Values estimated by a neural network for real and hypothetical materials (not calculations):

MgW on a-HfO$_{2}$
functional: ML-DFT (r2SCAN)
remark: a learned potential made the glass
unrelaxed W$_{sep}$: 2.02 J/m^2

crystalline Ir$_{3}$Tc on a-HfO$_{2}$
functional: ML-DFT (r2SCAN)
remark: a learned potential made the glass
unrelaxed W$_{sep}$: 1.74 J/m^2

largely disordered Zr3Rh on amorphous HfO2 with 4.5 O/nm² between them
functional: ML-DFT (r2SCAN)
remark: a learned potential made the glass
unrelaxed W$_{sep}$: 3.83 J/m^2

crystalline Mo3AlC4 on amorphous HfSiO4
functional: ML-DFT (r2SCAN)
remark: a learned potential made the glass
unrelaxed W$_{sep}$: 1.15 J/m^2